Estimates for ideal, clean interfaces

surrogate r2SCAN+rVV10 predicts that Pm-3m SrTiO3(100) on P-43m Cu3VSe4(100) has a work per unit area to separate the interface into two free surfaces of 1.01 J/m2.